Approximate values from a learned model for known or invented materials:

CaAg6Al6 in No. 71 by ML-DFT-r2SCAN → Debye-averaged speed of sound 2.85 km s⁻¹
Y4Lu8P18S3N36 in No. 2 by ML-DFT-r2SCAN → Debye-averaged speed of sound 4.20 km s⁻¹